Machine-learning estimates, not calculations

| compound | theory | remark | work of separation [J/m²] |
|---|---|---|---|
| Y$_4$C$_5$(110) (Pbam) deposited on Nb$_3$B$_4$(001) (Immm) | ML-r²SCAN+rVV10 | - | 2.87 |
| Sr$_2$Sn(100) (Pnma) deposited on Ba$_4$Sb$_2$O(001) (I4/mmm) | ML-r²SCAN+rVV10 | - | 0.97 |
| R-3m BaGeF6(11-20) on Cmcm SnSe(111) | ML-r²SCAN+rVV10 | - | 0.23 |
| P4/nmm LaSF(001) on P-3m1 BaMg2Sb2(0001) | ML-r²SCAN+rVV10 | - | 0.75 |
| TiAl(001) (P4/mmm) deposited on Zr$_3$Al$_3$C$_5$(0001) (P6$_3$/mmc) | ML-r²SCAN+rVV10 | - | 3.68 |
| Mn$_5$Ge$_3$(10$\bar{1}$0) (P6$_3$/mcm) deposited on LiZnN(100) (F$\bar{4}$3m) | ML-r²SCAN+rVV10 | this method failed a lab check: work of separation | 1.56 |
| interface between Ce(111) and W$_5$Si$_3$(101) | ML-r²SCAN+rVV10 | this method has passed no lab check, and failed one on pairs that react | 3.39 |
| P63/mmc MnTe(0001) on F-43m BeS(111)B | ML-r²SCAN+rVV10 | - | 0.41 |
| F-43m GaN(110) on Pnma SrSnO3(001) | ML-r²SCAN+rVV10 | - | 2.48 |
| YZn(111) (Pm$\bar{3}$m) deposited on Mo$_5$Ge$_3$(110) (I4/mcm) | ML-r²SCAN+rVV10 | - | 2.94 |
| Co$_2$MnAl(100) (Fm$\bar{3}$m) deposited on YGe$_3$(010) (Cmcm) | ML-r²SCAN+rVV10 | - | 4.07 |
| InBi(001) (P4/nmm) deposited on Nb(100) (Im$\bar{3}$m) | ML-r²SCAN+rVV10 | - | 2.6 |
| NiSi(001) (Pnma) deposited on Ir$_3$Si(101) (I4/mcm) | ML-r²SCAN+rVV10 | - | 4.35 |
| SnO$_2$(100) (P4$_2$/mnm) deposited on GdScO$_3$(001) (Pnma) | ML-r²SCAN+rVV10 | - | 2.47 |
| P63/mmc Ta2AlC(0001) on P63/mmc Ti2AlC(0001) | ML-r²SCAN+rVV10 | - | 5.67 |
| NdCd(100) (Pm$\bar{3}$m) deposited on Ga$_2$AsP(001) (P$\bar{4}$m2) [zincblende (100)] | ML-r²SCAN+rVV10 | this method failed a lab check: work of separation | 2.87 |
| Pm-3m Sr3BiN(110) on R-3m B6As(10-11) | ML-r²SCAN+rVV10 | - | 1.2 |
| GaN(100) (F$\bar{4}$3m) deposited on Te$_2$SO$_7$(010) (Pmn2$_1$) | ML-r²SCAN+rVV10 | - | 0.71 |
| TaB$_2$(10$\bar{1}$1) (P6/mmm) deposited on RuO$_2$(110) (P4$_2$/mnm) | ML-r²SCAN+rVV10 | - | 2.51 |
| MoTe$_2$(001) (P2$_1$/m) deposited on Sn(101) (I4$_1$/amd) | ML-r²SCAN+rVV10 | - | 0.49 |
| V$_3$Sb(110) (Pm$\bar{3}$n) deposited on Ga$_2$AsP(100) (P$\bar{4}$m2) [zincblende (110)] | ML-r²SCAN+rVV10 | this method failed a lab check: work of separation | 4.01 |
| Fm-3m TbAs(100) on I4/mmm Cs2HgO2(110) | ML-r²SCAN+rVV10 | this method failed a lab check: work of separation | 0.72 |
| InBi(102) (P4/nmm) deposited on Fe$_3$Al$_2$Si$_4$(010) (Cmcm) | ML-r²SCAN+rVV10 | - | 1.67 |
| Nb$_3$Se$_4$(10$\bar{1}$0) (P6$_3$/m) deposited on Cu$_2$SnTe$_3$(010) (Imm2) | ML-r²SCAN+rVV10 | - | 0.93 |